Si$_{16}$H$_{16}$N$_{2}$ in #9 | ML-r2SCAN+rVV10 shifted to the HSE06 gap | long-wavelength birefringence: 0.14
LiSrPS$_{4}$ in #142 | ML-r2SCAN shifted to the HSE06 gap | long-wavelength birefringence: 0.03
Ba$_{5}$Sb$_{2}$OTe in #123 | ML-r2SCAN+rVV10 shifted to the HSE06 gap | long-wavelength birefringence: 0.07
Ca2SmCu2GaO7 in Ima2, orthorhombic | ML-r2SCAN shifted to the HSE06 gap | long-wavelength birefringence: 0.3
Cs$_{2}$Ca(PO$_{4}$)(OH) in #14 | ML-r2SCAN shifted to the HSE06 gap | long-wavelength birefringence: 0.011
SrMgAsBr in #166 | ML-r2SCAN+rVV10 shifted to the HSE06 gap | long-wavelength birefringence: 0.04
Pt$_{2}$GeO$_{6}$ in #136 | ML-r2SCAN+rVV10 shifted to the HSE06 gap | long-wavelength birefringence: 0.18
Pa(HPO3)2 in P-3m1 | ML-r2SCAN+rVV10 shifted to the HSE06 gap | long-wavelength birefringence: 0.05
Sr$_{4}$Bi$_{3}$SbO$_{12}$ in #12 | ML-r2SCAN shifted to the HSE06 gap | long-wavelength birefringence: 0.10
Sr$_{5}$Ta$_{4}$O$_{15}$ in #165 | ML-r2SCAN shifted to the HSE06 gap | long-wavelength birefringence: 0.08
BaSc$_{2}$Al$_{2}$In$_{2}$O$_{10}$ in #160 | ML-r2SCAN shifted to the HSE06 gap | long-wavelength birefringence: 0.017
Na$_{2}$Zn(SbO$_{4}$)(OH) in #14 | ML-r2SCAN shifted to the HSE06 gap | long-wavelength birefringence: 0.021